CrMnReO6 in R-3
functional: ML-r2SCAN+U
asymptotic Curie temperature: 24 K

Mg2Ge3O8 in P31m
functional: ML-r2SCAN shifted to the HSE06 gap
refractive index along the c axis at 589 nm: 1.78

film of Ir(001) on SiC(10$\bar{1}$0) (4H type)
functional: ML-r2SCAN+rVV10
remark: this method failed a lab check
work of adhesion (capped at twice the metal surface energy): 4.32 J m-2

Ga$_6$Ge$_2$Pd in P$\bar{6}$2m, No. 189
functional: ML-r2SCAN
ε″ (interband, 5 eV): 4.06

amorphous Ga51In49 oxide
functional: ML-r2SCAN+rVV10
remark: a learned potential made the glass
cation coordination number (mean): 5.10

CuMnZn$_{11}$ in C2/m, No. 12
functional: ML-r2SCAN
elastic constant C$_{44}$: 56.2 GPa

AlPt$_5$Sn in P4/mmm, No. 123
functional: ML-r2SCAN
max. plasma freq.: 4.52 eV

Al$_7$Co$_6$Cu$_2$ in Pbam, No. 55
functional: ML-r2SCAN+rVV10
mass density: 6.29 g/cc

Al$_3$Ba$_4$Si in Amm2, No. 38
functional: ML-r2SCAN
elastic modulus: 36.4 GPa

Hf$_2$InRh$_3$ in P$\bar{3}$m1, No. 164
functional: ML-r2SCAN
unscreened intraband plasma energy: 3.62 eV

In$_9$LaNi$_4$O$_2$Sc$_2$ in Pmc2$_1$, No. 26
functional: ML-r2SCAN
average interband ε₂ between 800 and 2500 nm: 34.8

BrO$_3$Ra$_2$Y in P4/nmm, No. 129
functional: ML-r2SCAN
energy separation ΔE to the next valence band: 0.000 eV

Se$_4$Sr$_3$Zn in P$\bar{4}$3m, No. 215
functional: ML-r2SCAN+rVV10
average speed of sound: 1.56 km s⁻¹

BrF$_3$Sr$_2$ in P2$_1$/m, No. 11
functional: ML-r2SCAN
specific heat capacity at constant volume c$_V$ (T = 298 K): 0.444 J/g·K

Ni2Sb2S5 in P21/m
functional: ML-r2SCAN+rVV10
μ_0M_s: 0.001 T

F$_{24}$FeNa$_3$Si$_8$Sr$_4$ in P1, No. 1
functional: ML-r2SCAN+U
elastic constant C$_{33}$: 48 GPa